Learned estimates of DFT results for real and hypothetical materials (not simulated directly).

Calculations on Se_Ge in gamma-Sr₂GeSe₄ with ML-r2SCAN+rVV10 with HSE06 band edges (remark: further charges may be stable) yield a transition level above valence band (+1/0) of 1.01 eV. With ML-DFT (r2SCAN), we obtain for a Re₃B/c-BN(001) stack an interface energy of 4.73 J/m².